Values estimated by a neural network for materials that may not exist (not calculations).

Ti2Nb2Zn (0 0 1) (I4/mmm) / an ML model of the study of adsorption in HSE06+D4 (starting from r2SCAN's structures) / ΔE_ads(NH3) at the HSE06-D4 level: -1.3 eV
AlGe4C4N (0 1 1) (Pmn2_1) / an ML model of the study of adsorption in HSE06 (starting from r2SCAN's structures) / HSE06 adsorption energy of O: 0.5 eV